# Surrogate-model predictions for materials that may not exist (not simulated directly)

ML-HSE06 gives MnCoSi3 in Pbcn, no. 60 a predicted Eg of 0.7 eV. ML-PBEsol with spin–orbit coupling predicts that Cr2SnTe4 in Fd-3m has a resistivity ρ at 300 K of 92 uOhm cm. ML-r²SCAN+rVV10 predicts that a chromium(110) coating on zinc fluoride (110) (remark: this method failed a lab check) has a W_sep of 1.3 J/m². ML-HSE06 with spin–orbit coupling predicts that the InxGa1−xP (x = 0.5)/HgxZn1−xS (x = 0.375) interface, pseudomorphic on GaAs(001) (remark: this method failed a lab check) has a VBM of the first layer relative to the second layer of 0.6 eV.